Q: What does ML-r²SCAN give for Cs<sub>3</sub>LuV<sub>2</sub>O<sub>8</sub> in P-3m1?
A: The birefringence magnitude is 0.04.

Q: What does ML-HSE06 give for CsInTe2 in I4/mcm?
A: The birefringence magnitude is 0.39.

Task: estimate the ML-HSE06 result for La4P2O11 in P-1.
Answer: birefringence magnitude 0.04

Task: estimate the ML-r2SCAN and HSE06 result for Fe2Mo2O9 in Cc.
Answer: birefringence magnitude 0.11

Task: estimate the ML-HSE06 result for MgNiPt<sub>2</sub>O<sub>6</sub> in R-3.
Answer: birefringence magnitude 0.32

Q: What does ML-HSE06 give for Cs4KNaGa2F12 in R-3m?
A: The birefringence magnitude is 0.00.

Task: estimate the ML-r²SCAN result for La18Ge2TeO44 in R-3m.
Answer: birefringence magnitude 0.03

Q: What does ML-r2SCAN+U and HSE06 give for CaAs<sub>4</sub>O<sub>10</sub> in Pmm2?
A: The birefringence magnitude is 0.10.

Task: estimate the ML-HSE06 result for Tm4ZrGe2Te8Se4 in P2.
Answer: birefringence magnitude 0.29

Q: What does ML-r²SCAN give for Dy<sub>2</sub>O<sub>2</sub>Te in I4/mmm?
A: The birefringence magnitude is 0.34.

Q: What does ML-HSE06 give for Bi2MoO6 in C2/m?
A: The birefringence magnitude is 0.15.

Q: What does ML-r²SCAN give for CaIn<sub>2</sub>F<sub>8</sub> in C2/m?
A: The birefringence magnitude is 0.03.

Q: What does ML-HSE06 give for CaBiO<sub>2</sub>F in P2<sub>1</sub>/m?
A: The birefringence magnitude is 0.18.

Q: What does ML-r2SCAN and r2SCAN+rVV10 give for Bi2Te3 in Pnma?
A: The birefringence magnitude is 1.09.

Q: What does ML-HSE06 give for Ra9Na4Li4Be3O16 in P21/m?
A: The birefringence magnitude is 0.02.

Task: estimate the ML-r2SCAN and r2SCAN+rVV10 result for GaAl3Te6 in P1.
Answer: birefringence magnitude 0.09